Q: What does ML-DFT (r2SCAN) give for the (115) surface of YZn7Sn5Ir (Fmmm)?
A: The r²SCAN ΔE_ads(H) is -0.39 eV.

Task: estimate the ML-DFT (r2SCAN) result for rhombohedral AlTl₂RbF₆ (No. 166).
Answer: effective mass (holes) 3.4 m_e

Task: estimate the ML-HSE06 with spin–orbit coupling result for the junction between AlSb₀.₁₈₇₅P₀.₈₁₂₅ and InSb grown on Ge(110) (remark: this method failed a lab check).
Answer: Ec(InSb) - Ec(AlP₀.₈₁₂₅Sb₀.₁₈₇₅) -0.34 eV

Task: estimate the ML-DFT (r2SCAN) result for the (101̄) monoclinic In₂₄MgHf₇Ba₂₄ surface (No. 12).
Answer: WF 2.39 eV

Task: estimate the ML-DFT (r2SCAN) result for monoclinic AgLuSrS₃ (No. 12).
Answer: effective mass (holes) 0.61 m_e

Task: estimate the ML-r2SCAN+rVV10 result for R-3m NaYS2(10-14) on Immm Li2PdO2(001) (remark: this method failed a lab check).
Answer: work of separation W_sep 0.83 J/m²

Task: estimate the ML-DFT (r2SCAN) result for SrTa2Cd4PdRh62 (Pmma).
Answer: shear elastic modulus 114 GPa

Q: What does ML-r2SCAN+rVV10 give for monolayer InSe on Ru(10-11)?
A: The energy per unit area to separate the interface into unrelaxed slabs is 3.56 J/m².

Task: estimate the ML-r2SCAN+rVV10 with HSE06 band edges result for RbHgF₃(110) contacted by TiGa₃(112) (remark: this method failed a lab check).
Answer: Ec − EF at the interface 0.10 eV

Task: estimate the ML-hybrid DFT (HSE06) result for rhombohedral Sr₂KCs₂Sb₂Cl₇ (No. 166).
Answer: predicted Eg 1.80 eV

Task: estimate the ML-r2SCANh result for orthorhombic NbTaZrON₄ (No. 36).
Answer: total (electronic + ionic) dielectric constant 32.7

Task: estimate the ML-r2SCAN+rVV10 result for amorphous Si30Sb25As21Se24 (remark: a learned potential made the glass).
Answer: density ρ 4.39 g/cm³